Estimates for ideal, clean interfaces

estimated r2SCAN+rVV10 predicts that cubic LaRu2(100)/hexagonal MoC(10-10) has a work of separation of 4 J/m².
estimated r2SCAN+rVV10 predicts that P4/mmm NbRu(101) on P63/mmc AgCoO2(10-10) (remark: this method failed a lab check: work of separation) has a work of separation of 3.03 J/m².
estimated r2SCAN+rVV10 predicts that tetragonal CoPt(001)/cubic Co2FeAl(100) has a work of separation of 4.3 J/m².
estimated r2SCAN+rVV10 predicts that tetragonal Hf2Ge(112)/trigonal Sc2C(01-11) has a work of separation of 2.43 J/m².
estimated r2SCAN+rVV10 gives tetragonal TiAl(001)/hexagonal Be(0001) a work of separation of 4.2 J/m².
estimated r2SCAN+rVV10 gives cubic NiMnSb(110)/orthorhombic PtGe2(110) a work of separation of 1.96 J/m².
estimated r2SCAN+rVV10 gives hexagonal LaZn5(10-10)/trigonal TiTe2(0001) a work of separation of 1.41 J/m².
estimated r2SCAN+rVV10 predicts that Ba(110) on CeO2(110) (fluorite structure) (remark: this method failed a lab check: a work of adhesion's change between two substrates) has a work of separation of 1.91 J/m².
estimated r2SCAN+rVV10 gives orthorhombic TaB(010)/cubic Al(111) a work of separation of 3.98 J/m².
estimated r2SCAN+rVV10 gives tetragonal MoSi2(001)/rhombohedral NaRhO2(10-14) (remark: this method failed a lab check: work of separation) a work of separation of 3.6 J/m².
estimated r2SCAN+rVV10 gives hexagonal Ti2GaC(0001)/cubic BN(111)A (remark: this method failed a lab check: work of separation) a work of separation of 4.6 J/m².
estimated r2SCAN+rVV10 predicts that F-43m TiCoSb(110) on Pnma SrY2O4(001) has a work of separation of 1.48 J/m².
estimated r2SCAN+rVV10 gives Pm-3m TlBr(110) on P63/mmc CaIn2P2(10-10) a work of separation of 0.39 J/m².
estimated r2SCAN+rVV10 predicts that P63/mcm Mn5Ge3(10-10) on F-43m InP(110) (remark: this method failed a lab check: work of separation) has a work of separation of 1.39 J/m².
estimated r2SCAN+rVV10 predicts that Cmcm Sr3Sn2O7(100) on Cmc21 Rb2Se3(010) has a work of separation of 0.46 J/m².
estimated r2SCAN+rVV10 predicts that cubic Ti2C(111)/6H SiC(0001)A (remark: this method failed a lab check: work of separation) has a work of separation of 5.58 J/m².
estimated r2SCAN+rVV10 predicts that NiAl(110)/berlinite-structured GaPO4(01−12) (remark: this method failed a lab check: a work of adhesion's change between two substrates) has a work of separation of 0.97 J/m².
estimated r2SCAN+rVV10 gives hexagonal MoC(10-10)/cubic LiBr(100) (remark: this method failed a lab check: work of separation) a work of separation of 0.33 J/m².
estimated r2SCAN+rVV10 predicts that cubic InP(110)/cubic Rb2SnCl6(110) has a work of separation of 0.3 J/m².
estimated r2SCAN+rVV10 gives cubic Y2C3(110)/cubic Pd(111) a work of separation of 3.35 J/m².
estimated r2SCAN+rVV10 gives orthorhombic YGe3(001)/monoclinic Nb6C5(11-1) a work of separation of 2.72 J/m².
estimated r2SCAN+rVV10 predicts that orthorhombic PtO2(010)/tetragonal GeO2(110) has a work of separation of 0.36 J/m².
estimated r2SCAN+rVV10 gives Pd(001)/FeB-structured TiSi(110) (remark: this method has passed no lab check, and failed one on pairs that react) a work of separation of 4.12 J/m².
estimated r2SCAN+rVV10 gives tetragonal Hf2Si(001)/monoclinic TaON(11-1) (remark: this method failed a lab check: work of separation) a work of separation of 3.43 J/m².